ML estimates.

According to ML-r2SCAN with HSE06 band edges, Sc₂Pt/diamond (110) (remark: this method failed a lab check) has an n-type Schottky barrier of 4.33 eV. At the ML-r2SCAN with hybrid band edges level, the gallium nitride–a-P₂O₅ interface (remark: a learned potential made the glass; this method failed a lab check) shows a conduction-edge offset (P₂O₅ relative to GaN) of 4.82 eV. According to ML-hybrid DFT (HSE06), a boron substitutional on arsenic (B_{As}) in monoclinic Ti₂NiPtAs₂ [Pm] (remark: further charges may be stable) has a (0/−1) charge transition level above the VBM of 0.19 eV. At the ML-DFT (r2SCAN) level, orthorhombic Sr₃Au₄Zn₄ [Immm] shows a bulk elastic modulus of 60 GPa.